ML-HSE06+SOC gives the In0.0625Ga0.9375As0.125Sb0.875/Al0.375Ga0.625Sb heterojunction on GaAs(001) (remark: this method failed a lab check) an E_v(In0.0625Ga0.9375As0.125Sb0.875) - E_v(Al0.375Ga0.625Sb) of 0.1 eV.
ML-HSE06+SOC gives the Si/In0.5Ga0.5As0.125P0.875 heterojunction on Ge(110) (remark: this method failed a lab check) an E_v(Si) - E_v(In0.5Ga0.5As0.125P0.875) of 0.2 eV.
ML-HSE06+SOC gives the Zn0.6875Cd0.3125Se/In0.375Al0.5Ga0.125As0.9375P0.0625 heterojunction on InP(001) (remark: this method failed a lab check) an E_v(Zn0.6875Cd0.3125Se) - E_v(In0.375Al0.5Ga0.125As0.9375P0.0625) of -0.6 eV.
ML-HSE06+SOC gives the In0.4375Al0.5625As0.875P0.125/InP heterojunction on ZnTe(001) (remark: this method failed a lab check) an E_v(In0.4375Al0.5625As0.875P0.125) - E_v(InP) of 0.1 eV.
ML-HSE06+SOC gives Al0.4375Ga0.5625Sb/Al0.375Ga0.625Sb on In0.75Al0.25As(001) (remark: this method failed a lab check) an E_v(Al0.4375Ga0.5625Sb) - E_v(Al0.375Ga0.625Sb) of 0.0 eV.
ML-HSE06+SOC gives the AlAs0.1875P0.8125/In0.375Ga0.625P heterojunction on GaAs(001) (remark: this method failed a lab check) an E_v(AlAs0.1875P0.8125) - E_v(In0.375Ga0.625P) of -0.4 eV.
ML-HSE06+SOC predicts that the Si/In0.3125Al0.6875P heterojunction on GaAs(110) (remark: this method failed a lab check) has an E_v(Si) - E_v(In0.3125Al0.6875P) of 0.7 eV.
ML-HSE06+SOC gives the AlAs0.3125Sb0.6875/In0.4375Al0.5625As heterojunction on InP(110) (remark: this method failed a lab check) an E_v(AlAs0.3125Sb0.6875) - E_v(In0.4375Al0.5625As) of 0.5 eV.
ML-HSE06+SOC predicts that GaAs/Al0.75Ga0.25As0.75Sb0.25 on GaAs(110) (remark: this method failed a lab check) has an E_v(GaAs) - E_v(Al0.75Ga0.25As0.75Sb0.25) of -0.1 eV.
ML-HSE06+SOC predicts that the In0.125Ga0.875Sb/Al0.8125Ga0.1875Sb heterojunction on GaSb(001) (remark: this method failed a lab check) has an E_v(In0.125Ga0.875Sb) - E_v(Al0.8125Ga0.1875Sb) of 0.4 eV.
ML-HSE06+SOC gives the In0.8125Ga0.1875As/Al0.5Ga0.5As heterojunction on In0.8125Al0.1875P(001) (remark: this method failed a lab check) an E_v(In0.8125Ga0.1875As) - E_v(Al0.5Ga0.5As) of 0.3 eV.
ML-HSE06+SOC gives Al0.1875Ga0.8125As0.3125Sb0.6875/Al0.5Ga0.5Sb on AlP(001) (remark: this method failed a lab check) an E_v(Al0.1875Ga0.8125As0.3125Sb0.6875) - E_v(Al0.5Ga0.5Sb) of -0.1 eV.